However they are worded, all statements below give machine-learned estimates of the named method's results, not calculations or measurements. Some random noise has been added.

Density functional theory with ML-r2SCAN puts the segregation energy (energy change on moving the dopant from inside the semiconductor to its most stable interface site) for interstitial Sc at the plane of contact between PdGe and Si(111) (remark: an idealized interface) at -1.8 eV.
If you need the segregation energy (dopant energy at the best interface site minus that inside the semiconductor) for the Ti_i defect located at the Si(111)/Sc5Si3 (Mn5Si3 type) boundary (remark: an idealized interface), ML-r2SCAN gives -1.8 eV.
Based on ML-HSE06, the neutral complex binding energy for InGaZnO4 with interstitial F sitting right next to the B-on-In substitution is estimated at 1.9 eV.
Checked the ML-r2SCAN relaxed interfacial work of separation for an overlayer of NiAl(110) on Ti2N(110) (anti-rutile structure) with F at an areal density of 4.8 nm^-2 at the buried interface (remark: not checked against measurements) and got 0.6 J/m2.
This section concerns the 1NN complex of interstitial Ta with Mn at a site normally held by La in LaAlO3 (remark: all defects neutral), whose pairwise binding energy in ML-HSE06 is 7.8 eV.
For the interface segregation energy (lowest-energy interface site minus semiconductor bulk site) for a single Zn atom replacing Si at the plane of contact between PdSi (MnP type) and Si(110) (remark: an idealized interface), the ML-r2SCAN value is -2.3 eV.
This section concerns the PdSi/Si(110) interface with the N_i defect (remark: an idealized interface), whose segregation energy (energy change on moving the dopant from inside the semiconductor to its most stable interface site) in ML-r2SCAN is about -0.7 eV.
Density functional theory with ML-r2SCAN+rVV10 puts the work of separation (relaxed, with the impurity staying on whichever surface gives the lower energy) for Ti-ended 211 MAX-type Ti2AlN(0001) coated with K(110), with 2.6e14 atoms/cm² of B at the boundary (remark: this method has passed no lab check, and failed one on pairs that react) at 1.2 J/m2.
Density functional theory with ML-HSE06 puts the binding energy (separated minus paired, all defects neutral) for In on the Si sublattice next to the As-on-O substitution in zircon, ZrSiO4 at 2.1 eV.
Turning to an extra Ru atom between lattice sites in the first coordination shell of the P_O substitutional defect in quartz-type GeO2, the ML-HSE06 neutral-pair binding energy (positive when the pair is more stable than its separate neutral parts) amounts to about 4.0 eV.
